Machine-learning estimates, not calculations

estimated HSE06 hybrid DFT predicts that the complex formed by Hf-site As and N in an interstitial position in monoclinic HfO2 has a complex binding energy (energy released on pairing) for (As(Hf)-N(i))⁰ formed from As(Hf)⁺¹ + N(i)⁻¹ of 1.36 eV.
ML-HSE06 hybrid DFT predicts that the complex formed by Al-site Ge and Al-site W in theta-Al2O3 has a complex binding energy (energy released on pairing) for E_F at midgap of -0.48 eV.
ML-predicted HSE06 hybrid DFT predicts that Ag on Si's site next to interstitial Cr in diamond cubic Si (Fd-3m) has a complex binding energy (energy released on pairing) for neutral defects of 1.76 eV.
ML-HSE06 hybrid DFT gives the complex formed by Si-site B and Si-site Ca in quartz (O2Si) (P3_221, No. 154) a complex binding energy (energy released on pairing) for neutral defects of 2.48 eV.